Surrogate-model predictions

Within surrogate r²SCAN+rVV10, MoS₂ (0001) (P6₃/mmc)/Ga₂O₃ (100) (C2/m) is found to have a work per unit area to separate the interface into two free surfaces of 0.4 J m-2.

Within surrogate r²SCAN+rVV10, ZnF₂ (101) (P4₂/mnm)/Mg₂PN₃ (100) (Cmc2₁) is found to have a work per unit area to separate the interface into two free surfaces of 2.1 J m-2.

Within surrogate r²SCAN+rVV10, Ir₃Ge₇ (110) (Im-3m)/HfW₂ (110) (Fd-3m) is found to have a work per unit area to separate the interface into two free surfaces of 4.2 J m-2.

Within surrogate r²SCAN+rVV10, P-6m2 WC(10-10) on Pnma CoB(001) is found to have a work per unit area to separate the interface into two free surfaces of 4.5 J m-2.

Within surrogate r²SCAN+rVV10, Pt₂Ge (10-10) (P-62m)/Li (110) (Im-3m) is found to have a work per unit area to separate the interface into two free surfaces of 2.7 J m-2.

TiW (110) (Fd-3m) [bcc (110)]/Ti₃Ge (110) (I-4) was studied in surrogate r²SCAN+rVV10, where its work per unit area to separate the interface into two free surfaces equals 3.8 J m-2.

V (111) (Im-3m)/Ru₇B₃ (0001) (P6₃mc) was studied in surrogate r²SCAN+rVV10, where its work per unit area to separate the interface into two free surfaces equals 6.2 J m-2.

Within surrogate r²SCAN+rVV10, TiSi (210) (Pnma)/Mg (10-10) (P6₃/mmc) is found to have a work per unit area to separate the interface into two free surfaces of 1.9 J m-2.

Within surrogate r²SCAN+rVV10, CoSi₂ (110) (Fm-3m)/TiRu (110) (Pm-3m) is found to have a work per unit area to separate the interface into two free surfaces of 4.5 J m-2.

BaHBr (001) (P4/nmm)/HfO₂ (001) (Pbca) was studied in surrogate r²SCAN+rVV10, where its work per unit area to separate the interface into two free surfaces equals 0.8 J m-2.

MgAl₂O₄ (110) (Fd-3m)/Li₂S (110) (Fm-3m) was studied in surrogate r²SCAN+rVV10, where its work per unit area to separate the interface into two free surfaces equals 1.3 J m-2.

Within surrogate r²SCAN+rVV10, Fm-3m YH2(111) on I4/mmm SrGa4(112) is found to have a work per unit area to separate the interface into two free surfaces of 1.3 J m-2.

CoS₂ (100) (Pa-3)/Ba₃SnO (110) (Pm-3m) was studied in surrogate r²SCAN+rVV10, where its work per unit area to separate the interface into two free surfaces equals 1.4 J m-2.

Within surrogate r²SCAN+rVV10, ScRh₃ (111) (Pm-3m)/Os (0001) (P6₃/mmc) is found to have a work per unit area to separate the interface into two free surfaces of 5.7 J m-2.

CuPd (110) on top of YSi (111) was studied in surrogate r²SCAN+rVV10 (remark: this method has passed no lab check, and failed one on pairs that react), where its reversible work per unit area to separate the interface into two free surfaces equals 3 J m-2.

HfTe₅ (010) (Cmcm)/BaO₂H₂ (001) (P2₁/c) was studied in surrogate r²SCAN+rVV10 (remark: this method failed a lab check: work of separation), where its work per unit area to separate the interface into two free surfaces equals 0.3 J m-2.

MgCl₂ (0001) (P-3m1)/BiI₃ (0001) (R-3) was studied in surrogate r²SCAN+rVV10, where its work per unit area to separate the interface into two free surfaces equals 0.2 J m-2.

Ta₂GaC (0001) (P6₃/mmc)/4H SiC (0001)A was studied in surrogate r²SCAN+rVV10 (remark: this method failed a lab check: work of separation), where its work per unit area to separate the interface into two free surfaces equals 5.4 J m-2.

Within surrogate r²SCAN+rVV10, ZrB₂ (10-11) (P6/mmm)/Ti₂GaN (0001) (P6₃/mmc) is found to have a work per unit area to separate the interface into two free surfaces of 4.2 J m-2.

Within surrogate r²SCAN+rVV10, Ti₅Te₄ (100) (I4/m)/ZrS (001) (P4/nmm) is found to have a work per unit area to separate the interface into two free surfaces of 0.4 J m-2.

Ba (110) on top of CaMoO₄ (001) was studied in surrogate r²SCAN+rVV10 (remark: this method failed a lab check: a work of adhesion's change between two substrates), where its reversible work per unit area to separate the interface into two free surfaces equals 1 J m-2.

Within surrogate r²SCAN+rVV10, SrGa₄ (101) (I4/mmm)/K₂S (110) (Fm-3m) (remark: this method failed a lab check: work of separation) is found to have a work per unit area to separate the interface into two free surfaces of 0.8 J m-2.

Sn (100) on top of La₂SiO₅ (100) was studied in surrogate r²SCAN+rVV10 (remark: this method failed a lab check: a work of adhesion's change between two substrates), where its reversible work per unit area to separate the interface into two free surfaces equals 0.7 J m-2.

Within surrogate r²SCAN+rVV10, Cmcm NiB(010) on P6222 TaGe2(0001) is found to have a work per unit area to separate the interface into two free surfaces of 2.8 J m-2.